None of the values below was calculated or measured; each is a machine-learned estimate of what the named method would yield. Some random noise has been added.

With exchange and correlation described by estimated r²SCAN, the interfacial segregation energy for Ca (fcc) on Si(001) with a single H interstitial at the interface (remark: an idealized interface) is -1.8 eV.
As for ErS (relaxed from COD 1527342) on Si(111) with an interstitial vanadium atom at the interface (remark: an idealized interface), the segregation energy (negative when the best interface site is more stable than a site inside the semiconductor) with estimated r²SCAN comes out at -2.12 eV.
[estimated HSE06] The binding energy E$_{b}$ for neutral defects (positive if bound) for the Li$_{\mathrm{Si}}$-Mo$_{\mathrm{i}}$ associate in orthorhombic disilicon dinitride oxide (Si$_{2}$N$_{2}$O) (Cmc2$_{1}$) is 7.58 eV.
The estimated HSE06 number for the total binding energy (neutral cluster relative to all its separate neutral parts, positive if bound) of the dopant-decorated vacancy SnSb3V in Ge is about 4.9 eV.
For the pairing energy (neutral pair from neutral constituents, positive if bound) for Zn on La's site next to interstitial Li in hexagonal La2O3 (P-3m1), the estimated HSE06 value is 4.5 eV.
[estimated HSE06] The pairing energy for neutral defects (energy released on pairing) for Ta on B's site next to interstitial Li in BN (F-43m) is -0.5 eV.
Question: For In(101)/B-terminated TaB2(0001) with H impurities at 1.1e15 cm⁻² between film and substrate (remark: this method has passed no lab check, and failed one on pairs that react), what is the impurity-modified work of separation in estimated r²SCAN+rVV10? Answer: 0.68 J/m^2.
The short answer is that the estimated r²SCAN segregation energy for an interface between TiB2 and Ge(001) containing substitutional Mg (remark: an idealized interface) is -1.71 eV.
Property: interstitial trapping energy (energy before capture minus energy after, neutral charge states throughout); system: Ge (germanium) containing one Cr atom in an interstitial position attached to a vacancy decorated with one C on adjacent substitutional sites; estimated HSE06 value: 4.41 eV.
We report the estimated r²SCAN bulk-to-interface transfer energy (dopant energy at the best interface site minus that in the semiconductor) for the C-on-Ge substitution placed at the Zr5Ge3 (Mn5Si3 type)-on-Ge(110) interface (remark: an idealized interface) as about -2.1 eV.
System: the Naᵢ–Scᵢ center in silicon-I; functional: estimated HSE06; E_bind (neutral pair from neutral constituents, positive means attraction): about 1.20 eV.
The value we adopt for the estimated HSE06 defect-pair binding energy of an added vanadium atom on top of the layer as a nearest neighbour of Ga occupying one Te site in MoTe2 monolayer (remark: all defects neutral) is about 1.4 eV.
When Mo(110) in contact with Ti-terminated PbTiO3(100) across an interface containing 10.7 Al atoms per square nanometre (remark: not checked against measurements) is treated with estimated r²SCAN, the impurity-modified work of separation is 1.5 J/m^2.
